To the reader: each result here is what a machine-learned model estimates the named functional would give, not a calculation or measurement. Some random noise has been added.

Method: surrogate HSE06; property: binding energy of the added interstitial; structure: silicon containing one Au atom in an interstitial position attached to a cluster of four P substituted next to a vacancy (remark: all defects neutral); value: about 4.39 eV.
Evaluating the complex binding energy (sum of the two neutral formation energies minus that of the neutral pair) for an interstitial Zn atom as a nearest neighbour of interstitial Cu in Si (Fd-3m) with surrogate HSE06 gives about 0.6 eV.
Within the surrogate HSE06 approximation, the pairwise binding energy for a defect pair in silicon with Ru substituting for Si next to Nb at an interstitial site (remark: all defects neutral) takes the value 1.7 eV.
In the surrogate r2SCAN description of Al3Sc(111) in contact with Al-ended Ta2AlC(0001) (211 MAX structure) across an interface containing 0.19 ML of F (remark: not checked against measurements), the relaxed adhesion energy (work per area to split the interface, minimized over which surface keeps the impurity) is 1.50 J/m2.
What does surrogate HSE06 give for the binding energy of the added interstitial of a single Pt interstitial added to a dopant-vacancy complex of composition Bi3V in silicon (remark: all defects neutral)? 0.94 eV.
In the surrogate r2SCAN description of B on the Si sublattice at the junction of Pt3Sn and Si(001) (remark: an idealized interface), the bulk-to-interface segregation energy is about -0.57 eV.
Question: For the In(101)-on-polar orthorhombic hafnia-type ZrO2(210) interface carrying 9.5e14 H atoms per square centimetre (remark: this method failed a lab check: a work of adhesion's change between two substrates), what is the work of adhesion (energy per area to part the interface into relaxed surfaces, leaving the impurity where the energy is lower) in surrogate r2SCAN+rVV10? Answer: 0.4 J/m2.
The entry for substitutional Sb next to a substitutional Se atom in Si (remark: all defects neutral) records the surrogate HSE06 pairwise binding energy as 0.56 eV.
This section concerns an extra Co atom between lattice sites and Re occupying one Ga site on neighbouring sites in GaN (P63mc), whose neutral-state binding energy in surrogate HSE06 is 1.5 eV.
For a vacancy on the O sublattice immediately neighbouring a single Mo atom replacing Ce in fluorite CeO2, the pair dissociation energy (energy needed to split the neutral pair into isolated neutral defects) at the surrogate HSE06 level of theory is 0.8 eV.
Going by surrogate r2SCAN, the segregation energy (negative when the best interface site is more stable than a site inside the semiconductor) for the ErBi/Si(111) heterointerface hosting a substitutional Se atom (remark: an idealized interface) should be about -2.8 eV.
The table lists the surrogate r2SCAN relaxed work of separation for an overlayer of Os(0001) on fluorite-type CaF2(111) with H at an areal density of 7.9 nm^-2 at the buried interface (remark: not checked against measurements) as 0.0 J/m².
With the surrogate HSE06 functional, the binding energy (drop in energy from two distant neutral defects to one neutral pair) for interstitial Cu and In at a site normally held by Al in adjacent positions in the zinc-blende AlAs lattice works out to about 0.5 eV.
